Estimates from a network trained on simulations for known or invented materials.

Cu1 Eu1 S3 Sm1 in Pnma, one samarium and one europium atom with their lattice sites swapped, charge: 0 by ML-r2SCAN meta-GGA → energy to exchange two nearby atoms 0.8 eV
O8 Si3 Zn2 in P4$_3$32 by ML-r2SCANh (remark: without LO-TO splitting) → top optical phonon 951 cm-1
Bi2BaO6 in P42/mnm, F on O's site by ML-r2SCAN with HSE06 band edges (remark: further charges may be stable) → transition level above valence band (+1/0) 1.3 eV
Cl12 Cr3 Cs1 Mg1 Rb3 in R$\bar{3}$, (0001) surface plane, from the bulk band edges by ML-r2SCAN+rVV10 → ionization energy 3.8 eV